Calculated results with some random noise added

approximate HSE06 predicts that a complex of barium in place of one hafnium atom and a H_i interstitial in monoclinic HfO2 has a binding energy (positive if they attract) (Ba_Hf(-2) + H_i(-1) → Ba_Hf–H_i(-3)) of 0.76 eV.